Task: estimate the ML-r²SCAN result for TiAuSb (I4/mmm).
Answer: intraband plasma frequency 3.77 eV

Q: What does ML-r²SCAN give for amorphous Fe68P15B17 (remark: a learned potential made the glass)?
A: The formation energy is -0.09 eV/atom.

Q: What does ML-r2SCAN+rVV10 give for Li<sub>5</sub>AgSe<sub>3</sub> (C2/c)?
A: The shear modulus is 21.8 GPa.

Q: What does ML-r2SCAN with HSE06 band edges give for a Zr-on-La substitution (ZrLa) in La<sub>3</sub>CuGeS<sub>7</sub> (P6<sub>3</sub>) (remark: further charges may be stable)?
A: The (0/+) defect level above the top of the valence band is 2.00 eV.

Q: What does ML-HSE06, on the structure from r2SCAN give for LuGa<sub>3</sub>Bi<sub>3</sub>OsO<sub>13</sub> (Pna2<sub>1</sub>)?
A: The electronic dielectric constant is 5.36.

Q: What does ML-r2SCAN+rVV10 give for amorphous Ge<sub>0.11</sub>Te<sub>0.44</sub>Se<sub>0.45</sub> (remark: a learned potential made the glass)?
A: The E is 16.5 GPa.

Task: estimate the ML-r²SCAN result for amorphous Si60Sc25La15 oxynitride with 35% N (remark: a learned potential made the glass).
Answer: formation energy -2.54 eV/atom

Q: What does ML-r²SCAN give for LaY3Pd4 (Pm)?
A: The intraband plasma frequency is 3.34 eV.

Task: estimate the ML model of a dielectric-dependent hybrid with spin–orbit coupling result for the PbZrO<sub>3</sub>–SrZr<sub>0.75</sub>Hf<sub>0.25</sub>O<sub>3</sub> heterointerface, strained to PbZr<sub>0.25</sub>Sn<sub>0.75</sub>O<sub>3</sub> (001) (remark: this method failed a lab check).
Answer: CBO (SrZr<sub>0.75</sub>Hf<sub>0.25</sub>O<sub>3</sub> relative to PbZrO<sub>3</sub>) 1.18 eV

Q: What does ML-r2SCAN+rVV10 give for Zr<sub>2</sub>CrRu<sub>2</sub>O<sub>8</sub> (Cm)?
A: The estimated VBM–CBM gap is 0.06 eV.

Task: estimate the ML-r2SCAN+rVV10, averaged at 300 K result for La<sub>2</sub>Sn<sub>2</sub>O<sub>5</sub> (P2<sub>1</sub>/m).
Answer: ⟨m<sub>h</sub>*⟩ 1.26 m₀

Q: What does ML-r2SCAN+rVV10 with HSE06 band edges give for the Pt<sub>3</sub>Sn (111)/fluorite-structured PbF<sub>2</sub> (110) interface?
A: The n-type SBH is 2.92 eV.